ML estimates for possibly hypothetical materials.

Calculations on SnNi2In (P63/mmc) with ML-r2SCAN yield a stiffness matrix element C44 of 56 GPa.

With ML-r2SCAN, we obtain for PtAg3Au4 (I4/mmm) a stiffness matrix element C44 of 48 GPa.

Calculations on Al3FeMg (I4mm) with ML-r2SCAN yield a stiffness matrix element C44 of 54 GPa.

With ML-r2SCAN, we obtain for SnSc4PS2 (P2/m) a stiffness matrix element C44 of 68 GPa.